Learned estimates of DFT results for materials that may not exist (not first-principles results)

Task: estimate the ML-r2SCAN+rVV10 result for cubic RbCl(100) deposited on tetragonal Ga$_2$AsP(100) [zincblende (110)].
Answer: interfacial dipole energy -1.32 eV

Task: estimate the ML-r2SCAN+rVV10 result for fcc Au(100) deposited on rhombohedral MgCN$_2$(11$\bar{2}$0).
Answer: interfacial dipole energy 0.79 eV

Task: estimate the ML-r2SCAN+rVV10 result for InSe(0001) (P$\bar{6}$m2) deposited on cubic ZrO$_2$(111).
Answer: interfacial dipole energy -0.13 eV

Q: What does ML-r2SCAN+rVV10 give for cubic AlP(110) deposited on cubic Ge(111)?
A: The interfacial dipole energy is -0.25 eV.

Q: What does ML-r2SCAN+rVV10 give for cubic TiCoSb(100) deposited on cubic SiGe(110)?
A: The interfacial dipole energy is -1.08 eV.

Q: What does ML-r2SCAN+rVV10 give for the tetragonal Ni3P(100)/tetragonal Cu2ZnGeS4(001) interface?
A: The interfacial dipole energy is 0.34 eV.

Task: estimate the ML-r2SCAN+rVV10 result for cubic Cu$_3$TaSe$_4$(110) deposited on rhombohedral Bi$_2$Te$_3$(0001).
Answer: interfacial dipole energy 0.30 eV

Q: What does ML-r2SCAN+rVV10 give for triclinic Ca$_2$V$_2$O$_7$(001) deposited on cubic CdTe(100)?
A: The interfacial dipole energy is -0.76 eV.

Task: estimate the ML-r2SCAN+rVV10 result for trigonal ZrS$_2$(0001) deposited on cubic GaAs(110).
Answer: interfacial dipole energy 0.37 eV

Task: estimate the ML-r2SCAN+rVV10 result for rhombohedral MgAl$_2$Se$_4$(0001) deposited on cubic TiPtGe(110).
Answer: interfacial dipole energy -0.62 eV

Q: What does ML-r2SCAN+rVV10 give for F-43m AlSb(110) on P42/mnm SnO2(100)?
A: The interfacial dipole energy is -1.13 eV.

Task: estimate the ML-r2SCAN+rVV10 result for hexagonal CaAgP(10$\bar{1}$0) deposited on cubic BaSe(100).
Answer: interfacial dipole energy 0.85 eV